Machine-learning estimates, not calculations

compound  method  remark  result
Nb2AlC(0001) on top of TiSi2(010) [Fddd]  estimated r2SCAN+rVV10  -  work of separation per unit area 4.26 J/m²
NbTe4(110) on top of SiGe(110)  estimated r2SCAN+rVV10  this method failed a lab check: work of separation  work of separation per unit area 1.11 J/m²
TlSbTe2(0001) on top of ZnTe(111)A  estimated r2SCAN+rVV10  -  work of separation per unit area 0.3 J/m²
Fm-3m NaI(110) on P21/c Sr2B2O5(001)  estimated r2SCAN+rVV10  -  work of separation per unit area 0.46 J/m²
NbRu(101) on top of ZnF2(110)  estimated r2SCAN+rVV10  this method failed a lab check: work of separation  work of separation per unit area 1.49 J/m²
cubic ZnS(100) on top of SnSb2Te4(0001)  estimated r2SCAN+rVV10  -  work of separation per unit area 0.37 J/m²
AgGaS2(110) on top of NdRhO3(100)  estimated r2SCAN+rVV10  -  work of separation per unit area 1.37 J/m²
Ru5Si3(100) on top of SrSi6N8(010)  estimated r2SCAN+rVV10  this method failed a lab check: work of separation  work of separation per unit area 2.7 J/m²
Pt3Ge(101) on top of SrHCl(001)  estimated r2SCAN+rVV10  this method failed a lab check: work of separation  work of separation per unit area 0.47 J/m²
Ni2In3(10-10) on top of FeNi3(100)  estimated r2SCAN+rVV10  -  work of separation per unit area 3.5 J/m²
Ca3WO6(10-1) on top of Sr2Nb2O7(010)  estimated r2SCAN+rVV10  -  work of separation per unit area 1.1 J/m²
BaZrO3(100) on top of KN3(001)  estimated r2SCAN+rVV10  -  work of separation per unit area 0.74 J/m²
I41/amd HfSiO4(100) on Pnma YF3(010)  estimated r2SCAN+rVV10  -  work of separation per unit area 0.84 J/m²
R-3m NaTmS2(10-14) on Amm2 BaTiO3(100)  estimated r2SCAN+rVV10  -  work of separation per unit area 1.71 J/m²
C2/c Ta6S(001) on I4/mcm W5Si3(101)  estimated r2SCAN+rVV10  -  work of separation per unit area 5.15 J/m²
AgScSe2(0001) on top of BAs(111)A  estimated r2SCAN+rVV10  -  work of separation per unit area 0.95 J/m²
Nb3S4(11-20) on top of V3Ge(100)  estimated r2SCAN+rVV10  -  work of separation per unit area 2.3 J/m²
Pm-3n Mo3Ga(110) on C2/m Pt3Si(11-1)  estimated r2SCAN+rVV10  -  work of separation per unit area 4.74 J/m²
InGaSb2(001) [zincblende (100)] on top of MnTe(10-10)  estimated r2SCAN+rVV10  -  work of separation per unit area 0.54 J/m²
Ta2C(01-11) on top of ZrIr3(100)  estimated r2SCAN+rVV10  -  work of separation per unit area 5.92 J/m²
P4/mmm PdHg(110) on P-3m1 Er2O2Se(0001)  estimated r2SCAN+rVV10  this method failed a lab check: work of separation  work of separation per unit area 0.73 J/m²
BiOCl(001) on top of InSbS3(001)  estimated r2SCAN+rVV10  -  work of separation per unit area 0.17 J/m²
TiB2(0001) on top of CdZnTe2(100) [zincblende (110)]  estimated r2SCAN+rVV10  this method failed a lab check: work of separation  work of separation per unit area 2.47 J/m²
NaCl(110) (rock salt type) with an Al3Sc(111) overlayer  estimated r2SCAN+rVV10  this method failed a lab check: a work of adhesion's change between two substrates  interface separation energy 0.44 J/m²
TiO2-terminated BaTiO3(001) (cubic perovskite type) with an Ag(001) overlayer  estimated r2SCAN+rVV10  this method failed a lab check: a work of adhesion's change between two substrates  interface separation energy 1 J/m²
Ti-terminated Ti2AlC(0001) (211 MAX type) with a Ba(110) overlayer  estimated r2SCAN+rVV10  this method has passed no lab check, and failed one on pairs that react  interface separation energy 1.8 J/m²
K(100) on top of LaRh2(100)  estimated r2SCAN+rVV10  -  work of separation per unit area 1.12 J/m²
AuSn4(010) on top of Cr3Si(110)  estimated r2SCAN+rVV10  -  work of separation per unit area 3.06 J/m²
I-42m Ag2ZnSnS4(001) on F-43m ZnSe(110)  estimated r2SCAN+rVV10  -  work of separation per unit area 0.44 J/m²
HoAs(100) on top of Na3P(0001)  estimated r2SCAN+rVV10  this method failed a lab check: work of separation  work of separation per unit area 0.62 J/m²
Co2B(110) on top of InP(111)B  estimated r2SCAN+rVV10  this method failed a lab check: work of separation  work of separation per unit area 3.52 J/m²
LaTe(100) on top of CoGa3(001)  estimated r2SCAN+rVV10  -  work of separation per unit area 1.82 J/m²